Properties predicted by machine learning for real and hypothetical materials (not first-principles results).

We ran ML-r2SCAN+rVV10 on Mg₄Te₄Se₃S₉ in P2, #3 and found that its hole effective mass m_h* is 0.68 m₀.
We ran ML-r²SCAN on calcium indium phosphide (Ca₃In₂P₄) in Pnnm, #58 and found that its static k value is 18.3.
When the (011̄3) surface of magnesium iron rhenium oxide (Mg₂Fe₂Re₂O₉) in P3̄c1, #165 (from the bulk band edges) is calculated with ML-r²SCAN, the ionisation energy is 5.07 eV.
When Co2RhIr in I-4m2 is calculated with ML-r²SCAN, the free-carrier plasma frequency is 5.02 eV.
We ran ML-r2SCAN+rVV10 with HSE06 band edges on KLuSe₂ (101̄4) (R3̄m) covered by Mg (0001) (P6₃/mmc) (remark: this method failed a lab check) and found that its Schottky barrier Φ_n is 0.73 eV.
We ran ML-r²SCAN on neutral Va(Sn) in La₂SnNaAs₂O₂ in P4̄m2, #115 (in the tin-rich limit) and found that its defect formation energy is 0.56 eV.
When Te (101̄0) (P3₁21) covered by SmRh (110) (Pm3̄m) is calculated with ML-r2SCAN+rVV10 with HSE06 band edges (remark: this method failed a lab check; 4f levels left out), the Schottky barrier Φ_n is 0.31 eV.
When migration of the Se interstitial in Ge₂Se₂S in P1̄, #2 (path: the easiest) is calculated with ML-r2SCAN on a learned potential's paths, the diffusion barrier is 0.55 eV.
When the Rh-Pt-Zn-Ni compound RhPtZnNi in P4mm, #99 is calculated with ML-r²SCAN, the free-carrier plasma frequency is 5.69 eV.
We ran ML-r2SCAN+rVV10 with HSE06 band edges on N(S) in SbPS₄ in P1̄, #2 (growth conditions giving the lowest defect formation energy) (remark: further charges may be stable) and found that its formation energy with the Fermi level at midgap is 1.56 eV.
We ran ML-r²SCAN on Mg₂Ge₃O₈ in P1̄, #2 and found that its enthalpy of formation is -2.19 eV per atom.
When amorphous Hf67Nb19Cr14 oxide is calculated with ML-r2SCAN+rVV10 (remark: a learned potential made the glass), the density is 7.68 g/cc.